README: all listed values are machine-learned estimates of what the stated method would give and should not be cited as calculations or measurements. Some random noise has been added.

If you need the association energy (energy released on pairing, with all species neutral) for Fe at a site normally held by Sr immediately neighbouring substitutional Ga on the Sr site in SrTiO3, ML-estimated HSE06 gives 0.41 eV.
For a vacancy whose nearest neighbours include one Se in germanium with the Mo interstitial attached (remark: all defects neutral), the ML-estimated HSE06 binding energy of the added interstitial is 2.27 eV.
For the pairwise binding energy for one vanadium atom in place of a host Ge atom and a single Cr atom replacing Si in adjacent positions in the SiGe (F-43m) lattice (remark: all defects neutral), the ML-estimated HSE06 value is about 2.56 eV.
Density functional theory with ML-estimated r2SCAN puts the segregation energy (final minus initial energy as the dopant leaves the semiconductor interior for the best interface site) for a single Bi atom replacing Si at the Yb (fcc)/Si(111) interface (remark: an idealized interface) at -1.02 eV.
The ML-estimated HSE06 prediction for the pair binding energy of AlAs (F-43m) containing the vanadium-on-Al substitution and an interstitial O atom as nearest neighbours (remark: all defects neutral) is 2.4 eV.
Within ML-estimated r2SCAN, the segregation energy per dopant atom for an interface between TaC and Ge(110) containing the H_i defect (remark: an idealized interface) comes to -1.0 eV.
Using ML-estimated r2SCAN, we find that the work of adhesion (energy per area to part the interface into relaxed surfaces, leaving the impurity where the energy is lower) for a layer of CuAu(101) on a substrate of rock salt-type NaF(001) with 6.4e14 atoms/cm² of S sandwiched between them (remark: not checked against measurements) is about 0.11 J/m².
ML-estimated HSE06 association energy (energy released on pairing, with all species neutral) for substitutional Cd on the Si site with Cd at a site normally held by Si as its nearest neighbour in Si3N4 (P63/m): 0.1 eV.
Checked the ML-estimated HSE06 neutral complex binding energy for one Ta atom in place of a host Si atom immediately neighbouring a substitutional Sr atom in Si (Fd-3m) and got 3.48 eV.
The interfacial work of separation (both surfaces relaxed, impurity retained by the one that binds it more strongly) for the Pd(001)-on-PtCoO2(11-20) (delafossite structure) interface carrying Mn at a coverage of 1.09 ML (remark: not checked against measurements), according to ML-estimated r2SCAN, is 3.8 J/m².
The ML-estimated r2SCAN+rVV10 value of the relaxed work of separation for the Sn(100)/litharge-type SnO(001) junction incorporating 8.5 H atoms per square nanometre (remark: this method failed a lab check: a work of adhesion's change between two substrates) is 0.2 J/m².
In the case of the As-on-O substitution adjacent to Nb at an interstitial site in polar orthorhombic HfO2 (remark: all defects neutral), the pairwise binding energy from ML-estimated HSE06 is 4.2 eV.
Applied to a single Pd atom replacing Si directly beside a single Ca atom replacing Si in Si (Fd-3m), ML-estimated HSE06 gives the neutral complex binding energy as 2.1 eV.
ML-estimated r2SCAN segregation energy for Ru at an interstitial site sitting between the Ru2Si film and the SiGe(110) surface (remark: an idealized interface): -1.98 eV.
In this work, the pairwise binding energy for a single vanadium interstitial adjacent to Sn on the Ge sublattice in SiGe (F-43m) (remark: all defects neutral) at the ML-estimated HSE06 level is 0.69 eV.
In this work, the incremental interstitial binding energy for interstitial vanadium trapped by a vacancy with two B on neighbouring lattice sites in Ge (Fd-3m) (remark: all defects neutral) at the ML-estimated HSE06 level is 4.09 eV.
